Surrogate-model predictions

With estimated HSE06, we obtain for a pair made of a magnesium substitutional on indium and a nitrogen substitutional on oxygen (Mg(In)–N(O)) in monoclinic indium gallium zinc oxide (InGaZnO4) in P2/m, monoclinic (ordered alloy) a binding energy Eb for (Mg(In)–N(O))^1- formed from Mg(In)^1- + N(O)^0 (isolated defects minus complex) of -0.14 eV.
With estimated HSE06, we obtain for a pair made of a carbon substitutional on nitrogen and a tin substitutional on aluminum (C(N)–Sn(Al)) in aluminum nitride (AlN) a binding energy Eb for EF at the VBM (isolated defects minus complex) of -0.84 eV.
Calculations on a pair made of a beryllium substitutional on hafnium and a silicon substitutional on hafnium (Be(Hf)–Si(Hf)) in baddeleyite-type HfO2 with ML-estimated HSE06 yield a binding energy Eb for (Be(Hf)–Si(Hf))^2+ formed from Be(Hf)^1+ + Si(Hf)^1+ (isolated defects minus complex) of 1.02 eV.
Calculations on Ba on Zr's site next to Fe on Zr's site in monoclinic ZrO2 in P21/c with surrogate HSE06 yield a binding energy Eb for (Ba(Zr)–Fe(Zr))^4- formed from Ba(Zr)^2- + Fe(Zr)^2- (isolated defects minus complex) of -0.4 eV.
Calculations on a pair made of a chlorine substitutional on oxygen and copper in an interstitial position (Cl(O)–Cu(i)) in rhombohedral LaAlO3 with surrogate HSE06 yield a binding energy Eb for (Cl(O)–Cu(i))^4+ formed from Cl(O)^1+ + Cu(i)^3+ (isolated defects minus complex) of -0.15 eV.
Calculations on F on O's site next to interstitial Cr in wurtzite ZnO in P63mc with surrogate HSE06 yield a binding energy Eb for neutral pair from neutral constituents (isolated defects minus complex) of 0.1 eV.
With estimated HSE06, we obtain for C on S's site next to La on Zn's site in zinc-blende ZnS in F-43m a binding energy Eb for EF at midgap (isolated defects minus complex) of 1.42 eV.
With estimated HSE06, we obtain for a pair made of an oxygen antisite on the nitrogen site and lithium in an interstitial position (O(N)–Li(i)) in sinoite (Si2N2O) a binding energy Eb for (O(N)–Li(i))^2- formed from O(N)^1- + Li(i)^1- (isolated defects minus complex) of 1.9 eV.
With ML-estimated HSE06, we obtain for a pair made of a rhenium substitutional on molybdenum and a rhenium substitutional on molybdenum (Re(Mo)–Re(Mo)) in 2H-MoS2 a binding energy Eb for (Re(Mo)–Re(Mo))^1+ formed from Re(Mo)^0 + Re(Mo)^1+ (isolated defects minus complex) of 0.03 eV.
With ML-HSE06, we obtain for a pair made of a lithium substitutional on aluminum and a zinc substitutional on aluminum (Li(Al)–Zn(Al)) in α-Al2O3 a binding energy Eb for (Li(Al)–Zn(Al))^2- formed from Li(Al)^1- + Zn(Al)^1- (isolated defects minus complex) of -0.07 eV.
With ML-estimated HSE06, we obtain for a pair made of chlorine in an interstitial position and copper in an interstitial position (Cl(i)–Cu(i)) in Si a binding energy Eb for (Cl(i)–Cu(i))^1+ formed from Cl(i)^1+ + Cu(i)^0 (isolated defects minus complex) of 0.51 eV.
Calculations on In on Si's site next to Ti on Hf's site in HfSiO4 in I41/amd with estimated HSE06 yield a binding energy Eb for (In(Si)–Ti(Hf))^0 formed from In(Si)^0 + Ti(Hf)^0 (isolated defects minus complex) of 0.51 eV.